Surrogate-model predictions

Fd-3m LuRh<sub>2</sub>(110) on P6<sub>3</sub>/mcm Ti<sub>5</sub>Si<sub>3</sub>(10-10) by ML-estimated r²SCAN+rVV10 -> work of separation 5.47 J/m²
Fm-3m HoTe(100) on Ibam SiS<sub>2</sub>(010) by ML-estimated r²SCAN+rVV10 (remark: this method failed a lab check: work of separation) -> work of separation 0.4 J/m²
Fm-3m Pb(100) on P-4m2 AlInAs2(100) [zincblende (110)] by ML-estimated r²SCAN+rVV10 (remark: this method failed a lab check: work of separation) -> work of separation 0.7 J/m²
P4/mmm FePt(001) on Pm-3m NdCd(100) by ML-estimated r²SCAN+rVV10 -> work of separation 4.44 J/m²
P6/mmm ThNi<sub>2</sub>(0001) on Pm-3m HoMg(110) by ML-estimated r²SCAN+rVV10 -> work of separation 3.23 J/m²
P-42<sub>1</sub>c Pd<sub>4</sub>S(110) on P4<sub>2</sub>/mnm MoO<sub>2</sub>(100) by ML-estimated r²SCAN+rVV10 -> work of separation 1.41 J/m²
Cmcm Hf<sub>3</sub>AlN(001) on Im-3m Na(110) by ML-estimated r²SCAN+rVV10 -> work of separation 1.12 J/m²
P4/mmm TiAl(001) on P6<sub>3</sub>/mmc Ti<sub>2</sub>GaN(10-10) by ML-estimated r²SCAN+rVV10 -> work of separation 2.73 J/m²
CuPd(110) on top of baddeleyite-type HfO<sub>2</sub>(−111) by ML-estimated r²SCAN+rVV10 (remark: this method failed a lab check: a work of adhesion's change between two substrates) -> work of separation 1.24 J/m²
P63/mmc WSe2(0001) on Fm-3m Cs2SnCl6(111) by ML-estimated r²SCAN+rVV10 -> work of separation 0.25 J/m²
Im-3m Na(110) on P6<sub>3</sub>/mmc Zr<sub>3</sub>Al<sub>3</sub>C<sub>5</sub>(0001) by ML-estimated r²SCAN+rVV10 -> work of separation 1.23 J/m²
F-43m CdTe(110) on Pnma LaScO<sub>3</sub>(001) by ML-estimated r²SCAN+rVV10 -> work of separation 0.68 J/m²
Cmcm Zr<sub>3</sub>AlN(021) on I-42m Cu<sub>2</sub>CdSiTe<sub>4</sub>(001) by ML-estimated r²SCAN+rVV10 (remark: this method failed a lab check: work of separation) -> work of separation 1.97 J/m²
Sb(0001) on top of C54-type TiSi<sub>2</sub>(010) by ML-estimated r²SCAN+rVV10 (remark: this method has passed no lab check, and failed one on pairs that react) -> work of separation 0.96 J/m²
Au(001) on top of MoN(10−11) by ML-estimated r²SCAN+rVV10 (remark: this method has passed no lab check, and failed one on pairs that react) -> work of separation 2.55 J/m²
Im-3m Ta(111) on P6<sub>3</sub>/mmc K<sub>3</sub>Bi(10-10) by ML-estimated r²SCAN+rVV10 (remark: this method failed a lab check: work of separation) -> work of separation 0.98 J/m²
P4/mmm NbIr(100) on P3<sub>2</sub>21 SiO<sub>2</sub>(01-11) by ML-estimated r²SCAN+rVV10 (remark: this method failed a lab check: work of separation) -> work of separation 2.72 J/m²
Pbam Y4C5(110) on Pm-3m MgAu(110) by ML-estimated r²SCAN+rVV10 -> work of separation 1.61 J/m²
I4/mcm Mo<sub>5</sub>Si<sub>3</sub>(100) on Fm-3m Th(100) by ML-estimated r²SCAN+rVV10 -> work of separation 3.39 J/m²
Pnma GeSe(100) on Fm-3m PbTe(100) by ML-estimated r²SCAN+rVV10 -> work of separation 0.42 J/m²
Pm-3m TmTl(110) on Fd-3m Gd<sub>2</sub>Sn<sub>2</sub>O<sub>7</sub>(110) by ML-estimated r²SCAN+rVV10 (remark: this method failed a lab check: work of separation) -> work of separation 2.27 J/m²
Fm-3m Cs<sub>2</sub>ZrCl<sub>6</sub>(100) on Cmcm InBr(010) by ML-estimated r²SCAN+rVV10 -> work of separation 0.14 J/m²
Fd-3m ZrW2(110) on Pm-3m Cu3Au(100) by ML-estimated r²SCAN+rVV10 -> work of separation 4.43 J/m²
Sb(0001) on NbC(001) (rock salt structure) by ML-estimated r²SCAN+rVV10 (remark: this method has passed no lab check, and failed one on pairs that react) -> work of separation 0.71 J/m²